Estimates, from a fitted model

La2SnO5? ML-estimated thermal conductivity λ is 2.3 W/(m K).